Machine-learning estimates, not calculations

Compound & Symmetry & Case & Theory & Remark & Result \\
\hline
alpha-quartz GeO2 & P3121 & F_O-Mg_Ge complex & ML-HSE06 & shallow levels aren't counted & E(0/-1) − E_VBM 2.17 eV \\
cubic GaAs & - & sulfur at an arsenic site beside hafnium in place of one gallium atom & estimated HSE06 & - & binding energy with the Fermi level at the conduction band's bottom 0.3 eV \\
beta-Ga2O3 & - & complex of S at an O site and a Cr atom at an interstitial site & ML-HSE06 & shallow levels aren't counted & +2/+1 charge-state transition energy above the VBM 2.78 eV \\
zinc-blende GaP & - & As_P + V_P complex with charge -1 & ML-estimated HSE06 & - & migration barrier 2.8 eV \\
Si-I & - & single Na interstitial adjacent to the Te-on-Si substitution & estimated HSE06 & shallow levels aren't counted & position of the +2/+1 level above the VBM 0.36 eV \\
BN & F-43m & +1 state of interstitial Nb, zinc-blende & ML-HSE06 & - & migration barrier 2.2 eV \\
zinc-blende AlAs & F-43m & N_As-Al_i pair & estimated HSE06 & - & neutral-state association energy 1.08 eV \\
SnO2 & - & +1 state of diffusing As interstitials, rutile & ML-r2SCAN & - & long-range migration barrier 0.88 eV \\
alpha-Al2O3 & R-3c & aluminum vacancy beside sodium replacing an aluminum atom & surrogate HSE06 & shallow levels aren't counted & energy of the -3/-4 transition below the conduction band bottom 5.44 eV \\
ceria (CeO2) & Fm-3m & first-neighbour pair formed by N on the O sublattice and the Ce monovacancy & ML-predicted HSE06 & shallow levels aren't counted & +5/+3 level, VBM-referenced 0.61 eV \\
Cu2O & Pn-3m & +1 state of interstitial N, cuprite & surrogate r2SCAN & - & migration barrier 0.94 eV \\
alpha-BeO & - & nearest-neighbor pair of silicon on the oxygen site and silver replacing a beryllium atom & ML-HSE06 & - & binding energy (positive if they attract) (Ag_Be(-1) + Si_O(+2) → Ag_Be–Si_O(+1)) 3.99 eV \\
anatase TiO2 & I41/amd & F on O's site next to interstitial O & ML-HSE06 & shallow levels aren't counted & transition level above valence band (+1/-1) 2.54 eV \\
wurtzite ZnO & - & Sb on the Zn sublattice adjacent to a single P atom replacing O & ML-HSE06 & shallow levels aren't counted & transition level above valence band (+2/+1) 2.08 eV \\
m-HfO2 & - & complex of Sc on the Hf site and interstitial Na & ML-estimated HSE06 & shallow levels aren't counted & transition level below conduction band (+1/0) 5.37 eV \\
rock-salt MgO & - & Ge_Mg-Se_O pair & ML-HSE06 & - & binding energy for Ge_Mg(-2) + Se_O(0) → Ge_Mg–Se_O(-2) 0.94 eV \\